Machine-learned estimates follow: all values approximate what the named method would give, and none is a calculation or measurement. Some random noise has been added.

Turning to a vacancy of La next to interstitial B in hexagonal La2O3 (P-3m1), the estimated HSE06 E_bind (neutral pair from neutral constituents, isolated defects minus complex) amounts to 7.22 eV.
According to estimated HSE06, the binding energy (positive if they attract) (between neutral defects) for a Bi–Si defect pair (BiO–SiZn) in ZnGaInO4 (#10, ordered mixed crystal) equals about 0.5 eV.
The estimated HSE06 number for the binding energy (energy cost of separating the pair) for neutral pair from neutral constituents of an As–Nb defect pair (AsO–NbAl) in alpha-Al$_{2}$O$_{3}$ (R$\bar{3}$c) is about 5.28 eV.
Q: What is the estimated HSE06 pairing energy (positive if bound) for neutral pair from neutral constituents for a vacancy–Ba defect pair (Vac_La–Ba_La) in hexagonal lanthanum oxide? A: -0.4 eV.
Method: estimated HSE06; property: pair binding energy for neutral defects (isolated defects minus complex); structure: the complex formed by a substitutional zirconium impurity at the gallium site and a tungsten interstitial in gallium antimonide (GaSb); value: 1.28 eV.
Q: What is the estimated HSE06 binding energy (positive if they attract) (between neutral defects) for a nickel interstitial neighboring a vanadium interstitial in rhombohedral AlLaO$_3$? A: 0.9 eV.
For reference, the estimated HSE06 binding energy (isolated defects minus complex) for neutral defects for the Br-W pair (Br_F–W_i) in CaF2 (Fm-3m, cubic) is -0.4 eV.
For a system consisting of the ruthenium interstitial next to the carbon interstitial (Ru<sub>i</sub>–C<sub>i</sub>) in ceria (cerium dioxide), the estimated HSE06 binding energy (positive if they attract) (between neutral defects) is about 2.63 eV.
Turning to an added H atom on top of the layer with an added Fe atom on top of the layer as its nearest neighbour in 1L molybdenum disulfide, the estimated HSE06 complex binding energy (sum of the two neutral formation energies minus that of the neutral pair) amounts to about 2.1 eV.
